ML-r2SCAN with HSE06 band edges predicts that the ScH2/Cd2SeTe (001) interface (remark: this method failed a lab check) has an electron injection barrier of -0.16 eV. ML-r²SCAN predicts that NpAuTlS3 (Cmcm) has a m_e* of 3.9 m₀. ML-r²SCAN gives crystalline Ru3Sc on an a-SiO2 substrate (remark: a learned potential made the glass) an unrelaxed W_ad of 2.52 J/m2. ML-r²SCAN gives Au2N3 (P6_3/mmc) an unscreened plasma frequency of 3.60 eV. ML-HSE06 gives amorphous As24Ge22S54 (remark: a learned potential made the glass) an estimated electronic gap not counting tail states of 2.56 eV. ML-r2SCAN, quasi-harmonic to first order predicts that Zn2GeO4 (Pnma) has a mean linear thermal expansion coefficient at 300 K from r2SCAN of 3.2 ppm/K. ML-HSE06+D3 predicts that KO2 (Immm) has an enthalpy of formation of -0.90 eV atom⁻¹. an ML model of a learned potential gives amorphous Al0.68Mg0.27Si0.05O1.39 a mass per unit volume of 2.84 g/cm^3. ML-HSE06 gives interstitial As in Ba3In2As4 (C2/c) (remark: further charges may be stable) a (+/0) level relative to the valence band maximum of 0.36 eV. ML-r²SCAN predicts that the WSc3N5 (1-10) surface (P1) (from the bulk band edges) has an IP of 4.71 eV. ML-r²SCAN gives CdLu2Te4 (Fd-3m) a hole eff. mass of 0.53 m₀. ML-RPBE gives the In4CaNaN4 (111) surface (P2/m) a H adsorption energy (RPBE) of -1.02 eV.